Surrogate-model predictions

| Formula | Space group | Case | Functional | Migration barrier [eV] |
|---|---|---|---|---|
| diamond-cubic carbon | No. 227 | V_C-mediated Zr_C diffusion, q = +1 | surrogate r2SCAN | 9.7 |
| diamond-cubic elemental silicon | No. 227 | interstitial Au diffusion, q = 0 | surrogate r2SCAN | 0.29 |
| zinc-blende ZnS | No. 216 | interstitial Nb diffusion, q = +2 | estimated HSE06 | 1.25 |
| 3C-carborundum | No. 216 | interstitial Mn diffusion, q = +3 | ML-predicted HSE06 | 3.28 |
| rhombohedral lanthanum aluminium oxide | No. 167 | interstitial Ba diffusion, q = +2 | ML-estimated r2SCAN | 1.58 |
| BN | F-43m | Co migration by the interstitial mechanism, zinc-blende, charge +2 | ML-estimated r2SCAN | 1.48 |
| ordered zinc-blende InGaAs2 | No. 115 | interstitial Re diffusion, q = +1 | ML-predicted r2SCAN | 0.89 |
| monoclinic hafnium(IV) oxide | No. 14 | interstitial B diffusion, q = -1 | surrogate r2SCAN | 1.73 |